The numbers that follow are not calculations or measurements: all are machine-learned estimates of what the specified method would give. Some random noise has been added.

Method: ML-estimated r2SCAN; property: film-substrate work of separation (including relaxation, with the impurity remaining on the surface where it is more stable); structure: the interface between Ba(110) and Zr-ended ZrB2(0001) (aluminium diboride structure) containing Cl at 3.8 atoms per nm² (remark: not checked against measurements); value: about 1.05 J/m².
The pairing energy (isolated neutral defects minus neutral pair, positive if bound) for In2O3 containing the Mg_In substitutional defect and the Nb-on-In substitution as nearest neighbours, according to ML-estimated HSE06, is about 2.8 eV.
When Cr at an interstitial site bound to the Te3V cluster in Ge (Fd-3m) is treated with ML-estimated HSE06, the interstitial detachment energy (cost of moving the added interstitial far from the cluster, all species neutral) is 1.4 eV.
Going by ML-estimated r2SCAN, the dopant segregation energy for substitutional Se on the Si site at the junction of Cr3Si and Si(110) (remark: an idealized interface) should be about -2.1 eV.
ML-estimated HSE06 predicts the binding energy (energy released when two neutral defects form a neutral pair) for the first-neighbour pair formed by Y substituting for Si and S on the Si sublattice in SiGe (F-43m) to be about 1.2 eV.
In ML-estimated r2SCAN, the best-site segregation energy (interface minus semiconductor interior) associated with a single Na interstitial at the Si(001) face beneath a layer of Y2In (remark: an idealized interface) is -0.78 eV.
We report the ML-estimated r2SCAN segregation energy (negative when the best interface site is more stable than a site inside the semiconductor) for Bi on the Si sublattice in the interfacial region of Ni3Ge/Si(111) (remark: an idealized interface) as -0.4 eV.
Our ML-estimated r2SCAN+rVV10 estimate of the relaxed interfacial work of separation for the NiAl(110)/TiB(101) (FeB structure) stack with 0.83 ML of C between the layers (remark: this method has passed no lab check, and failed one on pairs that react) is 2.5 J/m2.
The ML-estimated r2SCAN data give the interfacial work of separation (both surfaces relaxed, impurity retained by the one that binds it more strongly) for an overlayer of Ag(001) on fluorite-type CoSi2(111) with H at a coverage of 1/4 ML at the buried interface (remark: not checked against measurements) as 1.5 J/m2.
Within the ML-estimated HSE06 approximation, the pair binding energy (energy of the isolated neutral defects minus that of the neutral pair) for one W atom in place of a host Si atom immediately neighbouring an interstitial F atom in zircon, ZrSiO4 takes the value 3.76 eV.
